| Compound | Space group | Case | Functional | Remark | Result |
|---|---|---|---|---|---|
| orthorhombic BeO$_{4}$Zn$_{3}$ | Pmn2$_{1}$, orthorhombic | La at the Zn position (La$_{\mathrm{Zn}}$), in the growth limit that most favours this defect | ML-r2SCAN with HSE06 band edges | further charges may be stable | formation energy with the Fermi level at midgap 0.7 eV |
| monolayer PtS$_{2}$/NiAl(110) | - | - | ML-r2SCAN+rVV10 | - | unrelaxed interfacial cleavage energy 1.4 J m⁻² |
| melt-quenched amorphous 73Y$_{2}$O$_{3}$–27Al$_{2}$O$_{3}$ (mol%) | - | - | ML-r2SCAN meta-GGA | a learned potential made the glass | zero-frequency dielectric constant 16 |
| cubic Au$_{6}$In$_{5}$Pd$_{9}$Sc$_{2}$ (332) | I$\bar{4}$3m, cubic | - | ML-r2SCAN meta-GGA | - | surface energy γ 1.1 J m⁻² |
| monoclinic C$_{3}$Fe$_{2}$Y$_{2}$ (001) | C2/m, monoclinic | - | ML-r2SCAN meta-GGA | - | surface energy γ 1.5 J m⁻² |
| orthorhombic Cl$_{6}$Pb$_{2}$Ra | Pnma, orthorhombic | - | ML-HSE06 hybrid DFT | - | estimated E$_{g}$ 4.8 eV |
| Sb2SeS2 | Pnma | - | ML-r2SCAN and r2SCAN+rVV10 | - | static dielectric constant 100 |
| tetragonal N$_{2}$Sc$_{2}$W | P4/nmm, tetragonal | - | ML-GGA-PBEsol | - | room-temperature resistivity 18 μΩ·cm |
| melt-quenched amorphous 92.3Al$_{2}$O$_{3}$–7.7GeO$_{2}$ (mol%) | - | - | ML-r2SCAN+rVV10 | a learned potential made the glass | density 3.3 g/cm³ |
| monoclinic GePd$_{2}$S$_{3}$ | Cc, monoclinic | Cl at an interstitial site (Cl$_{\mathrm{i}}$) | an ML model of the study of a defect (r2SCAN, against HSE06's band edges) | further charges may be stable | mid-gap defect formation energy in the most favourable chemical-potential limit 2.1 eV |
| triclinic CdHgP$_{4}$Sn$_{2}$ (100) | P$\bar{1}$, triclinic | - | ML-r2SCAN+rVV10 | - | surface energy γ 0.7 J m⁻² |
| Sr3Ca2Hf5O17 | I4 | neutral Sr vacancy, Sr-rich | ML-r2SCAN meta-GGA | - | defect formation enthalpy ΔH$_{f}$ 8.9 eV |
| Ca2MgGa3 | Cm | (11-1) surface | ML-r2SCAN meta-GGA | - | surface energy γ 0.8 J m⁻² |
| ZrPt3 | Pm-3m | - | ML-r2SCAN meta-GGA | without LO-TO splitting | highest-frequency Γ mode without LO–TO splitting 181 cm⁻¹ |
| orthorhombic CaCu$_{2}$O$_{3}$ | Pmmn, orthorhombic | - | ML-r2SCAN+U | - | modulus of rigidity 43 GPa |
| trigonal Cd$_{2}$MgO$_{3}$ (10$\bar{1}$1) | P$\bar{3}$m1, trigonal | from the bulk band edges | ML-r2SCAN meta-GGA | - | ionization potential 5.3 eV |
| amorphous As36Sb19S45 | - | - | ML-r2SCAN meta-GGA | a learned potential made the glass | zero-frequency dielectric constant 15 |
| Pnma GeSe(100) with a Pm$\bar{3}$m ScAl$_{3}$(100) overlayer | - | - | ML-r2SCAN+rVV10 | this method failed a lab check | ideal work of separation 1.2 J m⁻² |
| interface of In$_{0.375}$Ga$_{0.625}$As$_{0.25}$P$_{0.75}$ with InP, pseudomorphic on GaAs(001) | - | - | ML-HSE06+SOC | this method failed a lab check | ΔE$_{v}$ (In$_{0.375}$Ga$_{0.625}$As$_{0.25}$P$_{0.75}$ relative to InP) 0.0 eV |
| YGe2Ga2 | Fddd | (010) surface | ML-r2SCAN meta-GGA | - | electron work function 4.3 eV |
| cubic Ni$_{4}$Pt$_{2}$Sb$_{3}$Zr$_{12}$ (111) | Fd$\bar{3}$m, cubic | - | ML-RPBE | - | E$_{ads}$(O) from RPBE -3.1 eV |
| amorphous P89Hf11 oxide | - | - | ML-r2SCAN with HSE06's shift | a learned potential made the glass; this method failed a lab check | estimated Tauc gap 6.8 eV |
| hexagonal AlZr$_{3}$ (10$\bar{1}$3) | P6$_{3}$/mmc, hexagonal | - | ML-r2SCAN meta-GGA | - | electron work function 3.8 eV |
| Bi(0001)/Sr-terminated SrHfO$_{3}$(101) interface | - | - | ML-r2SCAN+rVV10 with HSE06 band edges | - | φ$_{Bn}$ 3.5 eV |
| MgMoO4 | C2/m | Tb on Mg's site | ML-r2SCAN with HSE06 band edges | further charges may be stable; 4f levels left out | (1+/0) CTL above the VBM 3.9 eV |
| melt-quenched amorphous 78TeO$_{2}$–22GeO$_{2}$ (mol%) | - | - | ML-r2SCAN meta-GGA | a learned potential made the glass | zero-frequency dielectric constant 18 |
| rhombohedral Fe$_{17}$N$_{3}$Zr$_{2}$ | R$\bar{3}$m, rhombohedral | - | ML-r2SCAN meta-GGA | - | heat of formation -0.2 eV atom⁻¹ |
| orthorhombic BaN$_{3}$Zr$_{2}$ (101) | Pnma, orthorhombic | - | ML-r2SCAN meta-GGA | - | surface energy γ 0.8 J m⁻² |
| In0.25Ga0.75As0.4375P0.5625/Al0.75Ga0.25P on Zn0.125Mg0.875Se(110) | - | - | ML-HSE06+SOC | this method failed a lab check | ΔE$_{v}$ (In$_{0.25}$Ga$_{0.75}$As$_{0.4375}$P$_{0.5625}$ relative to Al$_{0.75}$Ga$_{0.25}$P) 0.5 eV |
| trigonal O$_{6}$Rb$_{2}$Sb$_{2}$Ti | P$\bar{3}$, trigonal | - | ML-r2SCAN+rVV10 | - | bulk elastic modulus 43 GPa |
| HfVO4 | C2/m | - | ML-r2SCAN meta-GGA | - | average linear thermal expansion coefficient at 300 K 2 ppm/K |
| orthorhombic CaNiO$_{2}$ | Pnnm, orthorhombic | - | ML-r2SCAN+U | - | estimated E$_{g}$ 2.9 eV |